Surrogate-model predictions

{"formula": "film of Rh(001) on NiSi(210) (MnP type)", "xc": "ML-predicted r2SCAN+rVV10", "remark": "this method has passed no lab check, and failed one on pairs that react", "reversible work per unit area to separate the interface into two free surfaces [J/m²]": 4.53}
{"formula": "I4mm BaSrTi2O6(110) [perovskite (100)] on Pnma CaTiO3(010)", "xc": "ML-predicted r2SCAN+rVV10", "work per unit area to separate the interface into two free surfaces [J/m²]": 2.89}
{"formula": "PdGa(100) covered by α-W(110)", "xc": "ML-predicted r2SCAN+rVV10", "work per unit area to separate the interface into two free surfaces [J/m²]": 3.53}
{"formula": "Pm-3m Sr3BiN(110) on Pnma Sr3SiO(100)", "xc": "ML-predicted r2SCAN+rVV10", "work per unit area to separate the interface into two free surfaces [J/m²]": 1.66}
{"formula": "K₂S₃(100) covered by TiSi(001)", "xc": "ML-predicted r2SCAN+rVV10", "remark": "this method failed a lab check: work of separation", "work per unit area to separate the interface into two free surfaces [J/m²]": 1.35}
{"formula": "I41/amd ScVO4(100) on P-3m1 CaMg2N2(0001)", "xc": "ML-predicted r2SCAN+rVV10", "work per unit area to separate the interface into two free surfaces [J/m²]": 0.9}
{"formula": "Ba₃V₂O₈(0001) covered by YPd₃(111)", "xc": "ML-predicted r2SCAN+rVV10", "remark": "this method failed a lab check: work of separation", "work per unit area to separate the interface into two free surfaces [J/m²]": 1.2}
{"formula": "F-43m SiC(111)B on Fm-3m Tl2PtCl6(111)", "xc": "ML-predicted r2SCAN+rVV10", "work per unit area to separate the interface into two free surfaces [J/m²]": 0.9}